Learned estimates of DFT results for real and hypothetical materials (not calculations)

When HfNi4MoRh2 (Pmm2) is calculated with ML-r2SCAN, the compression modulus is 233 GPa.
When the interface of LaAl$_{0.25}$Sc$_{0.75}$O$_{3}$ with CaSnO$_{3}$, pseudomorphic on AgTaO$_{3}$(001) is calculated with an ML model of a dielectric-dependent hybrid + SOC (remark: this method failed a lab check), the electron barrier from LaAl$_{0.25}$Sc$_{0.75}$O$_{3}$ into CaSnO$_{3}$ is -2.1 eV.